Estimated by a model fitted to DFT

Crystal  Symmetry  System  Functional  Remark  Result
C  Fd-3m  P on C's site next to Sc on C's site  ML-estimated HSE06  shallow levels aren't counted  CBM-referenced depth of ε(+2/+1) 4.77 eV
4H-SiC  P63mc  Re on C's site next to Sc on Si's site  ML-HSE06  shallow levels aren't counted  distance of the +2/+1 level below the conduction band 1.51 eV